Surrogate-model predictions

We ran ML-r2SCAN+rVV10 on TiO(001) on top of Er2O2Se(0001) (remark: this method failed a lab check: work of separation) and found that its ideal work of separation is 2.3 J/m2.
We ran ML-r2SCAN+rVV10 on P4/mmm NbRu(111) on P-62m SrAs(10-10) (remark: this method failed a lab check: work of separation) and found that its ideal work of separation is 2.4 J/m2.